Surrogate-model predictions for real and hypothetical materials (not simulated directly).

hexagonal intermetallic Mn3Fe(10-11) surface (space group P6_3/mmc) by ML-r²SCAN => isotropic surface stress f (tensile positive) 0.64 N/m
cubic lanthanum arsenide (LaAs) (space group Fm-3m), (110) slab by ML-r²SCAN => isotropic surface stress f (tensile positive) 0.53 N/m
orthorhombic LuSe2S(511) surface (space group Cmcm) by ML-r2SCAN+rVV10 => isotropic surface stress f (tensile positive) 0.66 N/m
SrPtGe2 (space group Cmcm), (130) surface by ML-r²SCAN => isotropic surface stress f (tensile positive) 1.11 N/m
Ba3GaI3F6 (space group P63/m), (10-10) surface by ML-r²SCAN => isotropic surface stress f (tensile positive) 0.24 N/m
Ga3Rh (space group Cmmm), (021) surface by ML-r²SCAN => isotropic surface stress f (tensile positive) 0.76 N/m
NbI2 (space group P-3m1), (0001) surface by ML-r2SCAN+U+rVV10 => isotropic surface stress f (tensile positive) -0.03 N/m
orthorhombic Ba7ZrBi6O18(010) surface (space group Pccn) by ML-r²SCAN => isotropic surface stress f (tensile positive) 0.35 N/m